Estimated by a model fitted to DFT

ML-HSE06 gives a manganese interstitial beside a calcium atom occupying a gallium site in β-Ga2O3 (remark: shallow levels aren't counted) a 0/-1 charge-state transition energy above the VBM of 3.98 eV.